The numbers that follow are not calculations or measurements: all are machine-learned estimates of what the specified method would give. Some random noise has been added.

According to estimated DFT-r2SCAN, the best-site segregation energy (interface minus semiconductor interior) for gallium occupying one Si site at the interface of Nb3Ga2 (relaxed from COD 1523839) on Si (110) (remark: an idealized interface) equals -1.04 eV.
For tin on a host lattice site at the interface that SiGe (001) forms with Mo (remark: an idealized interface), we find the estimated DFT-r2SCAN solute segregation energy (energy with the dopant at its preferred interface site less that with it in the semiconductor) to be about -0.4 eV.
Note that the estimated DFT-r2SCAN energy of segregation (dopant at the optimal interface site minus dopant in the semiconductor) for amorphous Al0.6Nd0.4O1.5 on Si (001) with the cobalt interstitial at the interface (remark: an idealized interface; a learned potential made the glass) is -0.5 eV.
Here the interface segregation energy for the Er5Si3 (Mn5Si3 type)/Si (111) interface with gallium substituting for Si (remark: an idealized interface) is given by estimated DFT-r2SCAN as -1.1 eV.
Evaluating the segregation energy (dopant energy at the best interface site minus that inside the semiconductor) for the Ti3Rh5/Si (110) interface with zinc at a site normally held by Si (remark: an idealized interface) with estimated DFT-r2SCAN gives about -1.93 eV.
In the case of beryllium at a site normally held by Si at the interface between Ni3Ge and Si (111) (remark: an idealized interface), the minimum segregation energy (interface minus semiconductor interior, at the most favourable site) from estimated DFT-r2SCAN is -2.1 eV.
According to estimated DFT-r2SCAN, the bulk-to-interface transfer energy (dopant energy at the best interface site minus that in the semiconductor) for substitutional aluminum on the Si site located at the Si (110)/Mo3Ga boundary (remark: an idealized interface) equals about -1.8 eV.
With the estimated DFT-r2SCAN functional, the segregation energy (energy change on moving the dopant from inside the semiconductor to its most stable interface site) for magnesium occupying one Si site at the boundary between Si (001) and a film of Pt3In (remark: an idealized interface) works out to -3.59 eV.
For the interfacial segregation energy for the Pt/Si (001) heterointerface hosting silver at an interstitial site (remark: an idealized interface), the estimated DFT-r2SCAN value is -2.63 eV.
Note that the estimated DFT-r2SCAN minimum segregation energy (interface minus semiconductor interior, at the most favourable site) for interstitial gold at the Si (111) face beneath a layer of TaB2 (remark: an idealized interface) is about -2.0 eV.
Q: What is the estimated DFT-r2SCAN interfacial segregation energy (energy at the preferred interface site, taking the semiconductor interior as zero) for a single phosphorus atom replacing Si at the interface of Si (001) with an overlayer of MoN (rock salt) (remark: an idealized interface)? A: about -1.1 eV.
In the estimated DFT-r2SCAN description of the RhGa/Si (001) heterointerface hosting the S_i defect (remark: an idealized interface), the dopant segregation energy is -2.76 eV.
We consider the B_Si substitutional defect at the buried interface of V3Ge-covered Si (111) (remark: an idealized interface), for which the estimated DFT-r2SCAN best-site segregation energy (interface minus semiconductor interior) is about -1.2 eV.
Estimated DFT-r2SCAN puts the segregation energy (best interface site versus semiconductor bulk, negative values favour pile-up) for substitutional beryllium where Hf2Au meets Ge (110) (remark: an idealized interface) at -0.7 eV.
If estimated DFT-r2SCAN is used for Ni2Ge (Co2Si type) on Si (110) with the zinc-on-Si substitution at the interface (remark: an idealized interface), the resulting dopant segregation energy is -1.8 eV.
